Neural-network predictions for real and hypothetical materials (not calculations).

According to ML-r2SCAN meta-GGA, the Ru2LaSe2(101) surface in I4/mmm has an average surface stress (fxx + fyy)/2 (positive in tension) of 0.90 N/m.
According to ML-r2SCAN meta-GGA, the (110) surface of PtSn4 in Ccce has an average surface stress (fxx + fyy)/2 (positive in tension) of 0.04 N/m.